Machine-learning estimates, not calculations

- hexagonal Re(10-10) on rhombohedral RbLaS2(0001): ML-r2SCAN+rVV10 (remark: this method failed a lab check: work of separation) work of separation per unit area 0.35 J/m^2
- B2 TiRe(110) on hexagonal Na3As(0001): ML-r2SCAN+rVV10 (remark: this method failed a lab check: work of separation) work of separation per unit area 1.3 J/m^2
- orthorhombic NiSi(001) on rhombohedral PdCoO2(01-12): ML-r2SCAN+rVV10 work of separation per unit area 2.47 J/m^2
- palmierite-type Ba3P2O8(0001) on pyroxene-type BiGaO3(010): ML-r2SCAN+rVV10 work of separation per unit area 0.6 J/m^2